Estimated by a model fitted to DFT

1. GaSb-I, I_Sb-H_i pair: ML-predicted HSE06 defect-pair binding energy for I_Sb(+2) + H_i(-1) → I_Sb–H_i(+1) 1.1 eV
2. crystalline InGaZnO4, with Ga and Zn ordered in rows, B on Ga's site next to Mg on Ga's site: ML-estimated HSE06 (remark: shallow levels aren't counted) (+1/0) level measured from the valence band maximum 0.24 eV
3. diamond, 1NN complex of a single Ga atom replacing C with one H atom in an interstitial position: ML-predicted HSE06 binding energy with the Fermi level at mid-gap 1.38 eV
4. θ-Al2O3, As_Al substitution next to Hf on the Al site: estimated HSE06 binding energy of the pair in charge state -3 0.74 eV